# Estimates from a network trained on simulations for real and hypothetical materials

According to ML-r2SCAN+rVV10, Bi14PdBr16 (P-1) has an electron effective mass along c of 1.40 m_e.
According to ML-r²SCAN, AgYF4 (Cmmm) has an electron effective mass along c of 0.64 m_e.
At the ML-r²SCAN level, LiTlCO4 (P6_3) shows an electron effective mass along c of 0.60 m_e.
At the ML-r2SCAN+U+rVV10 level, MnBC5O5Br2 (Fdd2) shows an electron effective mass along c of 7.7 m_e.
At the ML-r2SCAN+U level, CsMnF3 (P-4n2) shows an electron effective mass along c of 0.47 m_e.
According to ML-r2SCAN+rVV10, C13H9CuN3O3S2 (P-1) has an electron effective mass along c of 10.8 m_e.
At the ML-r2SCAN+rVV10 level, CsLiCeTe3 (C2/c) shows an electron effective mass along c of 24.2 m_e.
According to ML-r²SCAN, Au2O3 (Fdd2) has an electron effective mass along c of 1.49 m_e.
According to ML-r2SCAN+U, La3Cr3Cu6O17 (P-1) has an electron effective mass along c of 6.8 m_e.
According to ML-r2SCAN+U+rVV10, Na5V21F53 (C2/m) has an electron effective mass along c of 11.6 m_e.
At the ML-r2SCAN+rVV10 level, CsK2InBr6 (R3) shows an electron effective mass along c of 0.87 m_e.
At the ML-r²SCAN level, Sr2NiH4 (Pmmn) shows an electron effective mass along c of 0.89 m_e.
At the ML-r²SCAN level, Be3N2 (Cmc21) shows an electron effective mass along c of 0.51 m_e.
According to ML-r2SCAN+U, LiV(HTcO4)2 (P2_12_12) has an electron effective mass along c of 9.0 m_e.
According to ML-r²SCAN, Cs2Ca(SeO3)2 (R-3m) has an electron effective mass along c of 6.2 m_e.
At the ML-r2SCAN+U level, Na3LaCr10Ir14O40 (P-1) shows an electron effective mass along c of 4.6 m_e.
According to ML-r2SCAN+rVV10, MgZnOSe (R3m) has an electron effective mass along c of 0.214 m_e.
At the ML-r²SCAN level, Ra2Ca2ZrSnO8 (I4/mmm) shows an electron effective mass along c of 0.53 m_e.
At the ML-r²SCAN level, Sr7OsN6 (Pbcn) shows an electron effective mass along c of 4.3 m_e.
According to ML-r2SCAN+rVV10, BaIn4P4Se (R3m) has an electron effective mass along c of 0.155 m_e.
At the ML-r2SCAN+U+rVV10 level, lizardite (Mg3Si2O5(OH)4) (P31m) shows an electron effective mass along c of 0.59 m_e.
At the ML-r²SCAN level, K3TlW2O8 (P-3m1) shows an electron effective mass along c of 3.3 m_e.
According to ML-r²SCAN, K3RuO3 (Cmcm) has an electron effective mass along c of 19.2 m_e.
At the ML-r²SCAN level, HfAgPO (P4/nmm) shows an electron effective mass along c of 1.19 m_e.
At the ML-r²SCAN level, BaScAgSe2S (C2) shows an electron effective mass along c of 0.94 m_e.
At the ML-r2SCAN+rVV10 level, SiNi8Pb15O24 (P1) shows an electron effective mass along c of 0.96 m_e.
According to ML-r²SCAN, Cs2RbIn3F12 (R-3m) has an electron effective mass along c of 0.62 m_e.
At the ML-r2SCAN+rVV10 level, Na3Tl7Rh2F20 (P1) shows an electron effective mass along c of 4.1 m_e.
At the ML-r²SCAN level, TiGa2GeSb2O12 (P-1) shows an electron effective mass along c of 1.11 m_e.
At the ML-r²SCAN level, Sr3Bi2SbH12F6 (R-3) shows an electron effective mass along c of 1.21 m_e.
At the ML-r2SCAN+U level, K3CoO3 (P63/m) shows an electron effective mass along c of 12.8 m_e.
According to ML-r2SCAN+rVV10, Cs2GeSe4 (C2/m) has an electron effective mass along c of 1.23 m_e.